# A fitted model's guesses for materials that may not exist

Q: What does ML-r2SCAN+U give for rubidium nickel cobalt fluoride (RbNiCoF6) (Imma)?
A: The splitting between the top valence band and the next same-spin band is 0.120 eV.

Task: estimate the ML-r2SCAN+U result for thallium copper yttrium oxide (Tl2CuYO6) (R3).
Answer: splitting between the top valence band and the next same-spin band 0.003 eV